Provenance: each value below was estimated by a machine-learned model emulating the named method, and none was calculated or measured. Some random noise has been added.

Question: For the first-neighbour pair formed by interstitial Nb and the Se-on-O substitution in Ga2O3, what is the binding energy (drop in energy from two distant neutral defects to one neutral pair) in surrogate HSE06? Answer: -0.9 eV.
The short answer is that the surrogate HSE06 binding energy (neutral pair relative to its separate neutral parts, positive if bound) for the nearest-neighbour configuration of an adsorbed Li atom and an added Mo atom on top of the layer in monolayer WS2 is 0.6 eV.
For a system consisting of the F_i defect and Na at an interstitial site side by side in HfZrO4, the surrogate HSE06 neutral-pair binding energy is 4.3 eV.
For reference, the surrogate HSE06 pair dissociation energy (energy needed to split the neutral pair into isolated neutral defects) for a vacant O site and Na at a site normally held by Al side by side in Al2O3 (R-3c) is 6.96 eV.
System: Hf at an interstitial site trapped at the Zn vacancy in zinc-blende ZnSe; functional: surrogate HSE06; pair binding strength (energy by which the neutral pair lies below its separate neutral constituents): 5.36 eV.
For rutile GeO2 containing Sb occupying one O site and substitutional Bi on the O site as nearest neighbours, the neutral-state binding energy expected from surrogate HSE06 is -0.73 eV.
The short answer is that the surrogate HSE06 binding energy (neutral pair relative to its separate neutral parts, positive if bound) for the Zn_i defect next to Al at an interstitial site in Cu2O (Pn-3m) is about 2.2 eV.
For the 1NN complex of one Mo atom in an interstitial position with a single W interstitial in TiO2 (I41/amd), surrogate HSE06 gives the pair binding energy (energy of the isolated neutral defects minus that of the neutral pair) as 0.49 eV.
Note on the 1NN complex of substitutional Te on the N site with S at an interstitial site in GaN (remark: all defects neutral): pairwise binding energy with surrogate HSE06 is 2.15 eV.
